We used a machine-learned model to estimate what the named method would give for every value below; these are not calculations or measurements. Some random noise has been added.

Our estimated r2SCAN estimate of the energy of segregation (dopant at the optimal interface site minus dopant in the semiconductor) for the W_i defect at the junction of Ru2Si and Ge(110) (remark: an idealized interface) is about -3.4 eV.
For Se substituting for Si at the interface between ScAg and Si(110) (remark: an idealized interface), we find the estimated r2SCAN minimum segregation energy (interface minus semiconductor interior, at the most favourable site) to be about -3.6 eV.
If estimated r2SCAN is used for O at an interstitial site sitting between the TaB2 film and the SiGe(110) surface (remark: an idealized interface), the resulting energy of segregation (dopant at the optimal interface site minus dopant in the semiconductor) is -1.1 eV.
Estimated r2SCAN puts the interface segregation energy (lowest-energy interface site minus semiconductor bulk site) for one Pt atom in an interstitial position at the amorphous SiO2/Ge(001) interface (remark: an idealized interface; a learned potential made the glass) at -1.36 eV.
Modelling the S_i defect at the junction of HfGe and Si(001) (remark: an idealized interface) with estimated r2SCAN, one finds that the segregation energy (final minus initial energy as the dopant leaves the semiconductor interior for the best interface site) is about -2.7 eV.
Question: For the Tl/Ge(001) interface with an extra Pd atom between lattice sites (remark: an idealized interface), what is the best-site segregation energy (interface minus semiconductor interior) in estimated r2SCAN? Answer: about -1.6 eV.
The estimated r2SCAN number for the segregation energy (dopant energy at the best interface site minus that inside the semiconductor) of Sn on the Si sublattice at the interface that Si(001) forms with Yb (fcc) (remark: an idealized interface) is about -1.00 eV.
For an interface between Nb and Si(110) containing Te substituting for Si (remark: an idealized interface), we find the estimated r2SCAN segregation energy (minimum dopant energy over interface sites minus its energy within the semiconductor) to be -1.7 eV.
Within the estimated r2SCAN approximation, the solute segregation energy (energy with the dopant at its preferred interface site less that with it in the semiconductor) for the C_Si substitutional defect at the boundary between Si(001) and a film of amorphous Ho2Si2O7 (remark: an idealized interface; a learned potential made the glass) takes the value -1.06 eV.
We consider N substituting for Si placed at the HfN-on-Si(110) interface (remark: an idealized interface), for which the estimated r2SCAN minimum segregation energy (interface minus semiconductor interior, at the most favourable site) is -2.1 eV.
For GdSi on SiGe(110) with substitutional Sn on the Si site at the interface (remark: an idealized interface), the estimated r2SCAN segregation energy (energy change on moving the dopant from inside the semiconductor to its most stable interface site) is about -0.3 eV.
For the Nb/Si(001) interface with the Nb_i defect (remark: an idealized interface), we find the estimated r2SCAN segregation energy (final minus initial energy as the dopant leaves the semiconductor interior for the best interface site) to be -2.71 eV.
What does estimated r2SCAN give for the bulk-to-interface transfer energy (dopant energy at the best interface site minus that in the semiconductor) of the Ga_Si substitutional defect at the buried interface of Os (hcp)-covered Si(111) (remark: an idealized interface)? about -0.94 eV.
Using estimated r2SCAN, we find that the interfacial dopant segregation energy for S on the Si sublattice at an interface site in the HfRu/Si(110) stack (remark: an idealized interface) is -2.1 eV.
Density functional theory with estimated r2SCAN puts the dopant segregation energy (best interface site relative to the semiconductor interior, negative if the interface is preferred) for interstitial Nb located at the Si(110)/Re boundary (remark: an idealized interface) at -2.3 eV.
